Estimates for ideal, clean interfaces

TaAs₂ (201̄) (C2/m) covered by Tc (0001) (P6₃/mmc); ML-estimated r2SCAN+rVV10; work of separation: 3.26 J/m²